Machine-learning estimates, not calculations

Within estimated HSE06, a Cr_i interstitial beside Ta substituting for Hf in baddeleyite-type HfO2 (remark: shallow levels aren't counted) is found to have a transition level above valence band (-1/-2) of 5.39 eV.

Within ML-estimated HSE06, the Zn vacancy in the first coordination shell of a single Cu interstitial in sphalerite ZnTe is found to have a pair binding energy at total charge 0 of 0.82 eV.

Mn hopping via vacancies in MgO (Fm-3m) (rock-salt, on Mg's site, paired with a vacancy of Mg, charge -2) was studied in ML-r2SCAN, where its migration enthalpy equals 1.94 eV.

Within ML-predicted HSE06, a complex of carbon on the sulfur site and a Li_i interstitial in 2H-MoS2 (P63/mmc) (remark: shallow levels aren't counted) is found to have a ε(0/-1) referenced to the valence band edge of 0.53 eV.

Bi on Si's site next to interstitial Mn in diamond cubic Si (Fd-3m) was studied in surrogate HSE06 (remark: shallow levels aren't counted), where its thermodynamic charge transition level (+1/0) from the valence band equals 0.83 eV.

Substitutional S on the O sublattice paired with Zr in place of one Sn atom in rutile SnO2 was studied in ML-HSE06, where its fixed-charge binding energy (q = +6) equals 0.66 eV.

La on In's site next to S on O's site in bixbyite In2O3 was studied in estimated HSE06, where its binding energy (positive if they attract) (La_In(0) + S_O(0) → La_In–S_O(0)) equals -0.12 eV.

An extra Cu atom between lattice sites and Zr occupying one Ti site on neighbouring sites in rutile TiO2 (P42/mnm) was studied in surrogate HSE06 (remark: shallow levels aren't counted), where its location of ε(+2/+1) above the valence band edge equals 1.7 eV.

The Ga monovacancy adjacent to the Ga vacancy in wurtzite GaN (P63mc) was studied in estimated HSE06, where its pair binding energy at total charge 0 equals 1.22 eV.

A complex of the Ag-on-Si substitution and a single Cu atom replacing Si at nearest-neighbour separation in quartz (SiO2) (P3221) was studied in ML-estimated HSE06 (remark: shallow levels aren't counted), where its thermodynamic charge transition level (0/-1) from the valence band equals 1.73 eV.

Within estimated HSE06, a nearest-neighbor pair of an Y atom occupying a Si site and Ti on the Si site in β-Si3N4 is found to have a binding energy associated with Ti_Si(-2) + Y_Si(-1) → Ti_Si–Y_Si(-3) of -0.87 eV.

Substitutional In on the B sublattice paired with W substituting for B in cubic BAs (F-43m) was studied in estimated HSE06, where its binding energy associated with In_B(0) + W_B(0) → In_B–W_B(0) equals 0.07 eV.

Within estimated HSE06, a single Zr vacancy as a nearest neighbour of N substituting for O in monoclinic ZrO2 (P21/c) is found to have a binding energy for N_O(-1) + v_Zr(-4) → N_O–v_Zr(-5) of -0.85 eV.

The +2 state of Co_int in HfSiO4 (I41/amd) (zircon-type) was studied in ML-r2SCAN, where its migration barrier equals 0.57 eV.

Within ML-predicted HSE06, Y on Al's site next to interstitial Be in 2H-AlN (remark: shallow levels aren't counted) is found to have a thermodynamic charge transition level (+2/0) from the valence band of 3.84 eV.

The interstitial Co atom in the +3 charge state in GaAs (zinc-blende) was studied in ML-predicted r2SCAN, where its activation energy for migration equals 1 eV.

The +1 state of interstitial Ga in AlAs (zinc-blende) was studied in ML-estimated r2SCAN, where its diffusion barrier equals 1.15 eV.

Within ML-predicted HSE06, a Ga vacancy beside Be replacing a Zn atom in crystalline InGaZnO4, with Ga and Zn ordered in rows is found to have an energy released by the reaction Be_Zn(0) + v_Ga(-2) → Be_Zn–v_Ga(-2) of 0.31 eV.

Within estimated HSE06, lanthanum in place of one aluminum atom next to a chromium atom at an interstitial site in α-Al2O3 is found to have an equilibrium binding energy at the conduction band's bottom of 0.64 eV.

The first-neighbour pair formed by W on the Ga sublattice and Si occupying one O site in β-Ga2O3 was studied in ML-estimated HSE06 (remark: shallow levels aren't counted), where its +6/+5 transition level relative to the CBM (downward) equals 2.77 eV.

P on the Hf sublattice in the first coordination shell of the Si-on-Zr substitution in HfZrO4 (Pc) (an ordered alloy) was studied in surrogate HSE06, where its binding energy (positive if they attract) (between neutral defects) equals 0.64 eV.

Within ML-predicted HSE06, the C_i defect in the first coordination shell of the Li_Ga substitutional defect in zinc-blende GaSb (F-43m) (remark: shallow levels aren't counted) is found to have a transition level for 0/-2 relative to the VBM of 0.56 eV.

A complex of a B_N substitution and a Cl_i interstitial in cubic BN was studied in surrogate HSE06, where its pair binding energy at total charge +1 equals 2.37 eV.

The first-neighbour pair formed by one Ni atom in an interstitial position and the P monovacancy in cubic GaP was studied in surrogate HSE06, where its pair binding energy at total charge 0 equals 1.35 eV.

Within ML-predicted HSE06, a complex of substitutional Lu on the Y sublattice and substitutional Se on the O sublattice in cubic Y2O3 (remark: shallow levels aren't counted) is found to have a distance of the +1/0 level below the conduction band of 4.22 eV.

Interstitial Ni atoms [+2] in 3C-SiC was studied in ML-estimated HSE06, where its energy barrier for diffusion (excluding formation) equals 2.9 eV.

An O antisite on the Zn site adjacent to the vanadium interstitial in wurtzite ZnO was studied in ML-predicted HSE06 (remark: shallow levels aren't counted), where its (+/2+) thermodynamic transition level above the valence band edge equals 0.95 eV.

Hf on Zr's site next to Sr on Zr's site in zircon, ZrSiO4 was studied in ML-predicted HSE06, where its pair binding energy (Hf_Zr(0) + Sr_Zr(0) → Hf_Zr–Sr_Zr(0)) equals 0.1 eV.

Be on Sn's site next to Ga on Sn's site in litharge-type SnO was studied in ML-HSE06 (remark: shallow levels aren't counted), where its charge transition level (+1/0) below the conduction band minimum equals 0.47 eV.

Within surrogate HSE06, chlorine replacing an oxygen atom next to gallium substituting for scandium in bixbyite Sc2O3 is found to have a pair binding energy at total charge +3 of 0.84 eV.

Within ML-predicted HSE06, Cl occupying one P site next to substitutional Ag on the In site in zinc-blende InP (F-43m) is found to have a Fermi-level-dependent binding energy at the conduction band's bottom of 1.38 eV.

The Hf_Si-N_O complex in Si2N2O (Cmc21) was studied in ML-estimated HSE06 (remark: shallow levels aren't counted), where its location of ε(0/-1) above the valence band edge equals 2.19 eV.